Machine-learning estimates, not calculations

Within surrogate r2SCAN+rVV10, rubidium hexachloroplumbate (110) covered by iron(110) (remark: this method failed a lab check: work of separation) is found to have a work of separation of 1.6 J/m².
PtCoO2(01-12) covered by LiTl(110) was studied in surrogate r2SCAN+rVV10, where its work of separation equals 2.27 J/m².
Within surrogate r2SCAN+rVV10, titanium aluminide (101) deposited on diamond-structured carbon(110) (remark: this method failed its lab check) is found to have a work of separation of 4.77 J/m².
scandium tantalate (110) covered by gadolinium aluminate (100) was studied in surrogate r2SCAN+rVV10, where its work of separation equals 2 J/m².
Within surrogate r2SCAN+rVV10, P63/mmc Ti3AlC2(0001) on Fm-3m NbN(100) is found to have a work of separation of 3.58 J/m².
Within surrogate r2SCAN+rVV10, YNi2(100) covered by cobalt monoboride (001) is found to have a work of separation of 4.09 J/m².
copper zinc germanium sulfide (110) covered by zinc telluride (110) was studied in surrogate r2SCAN+rVV10, where its work of separation equals 0.66 J/m².
nickel disilicide (110) covered by HoRh(110) was studied in surrogate r2SCAN+rVV10, where its work of separation equals 2.99 J/m².
Within surrogate r2SCAN+rVV10, indium phosphide (110) covered by rubidium hexachlorotellurate (110) is found to have a work of separation of 0.34 J/m².
Fm-3m Rh(111) on Fd-3m Pd13Te3(111) was studied in surrogate r2SCAN+rVV10, where its work of separation equals 3.22 J/m².
Im-3m Na(100) on Im-3m Nb(111) was studied in surrogate r2SCAN+rVV10, where its work of separation equals 1.26 J/m².
Ba3SnO(111) covered by LaCd(100) was studied in surrogate r2SCAN+rVV10, where its work of separation equals 1.49 J/m².